Crystal & Space group & Case & Theory & Valence band maximum below the vacuum level [eV] \\
\hline
BeZn3Te4 & Pmn21 & (100) surface, from the bulk band edges & ML-r2SCAN+rVV10 & 5.31 \\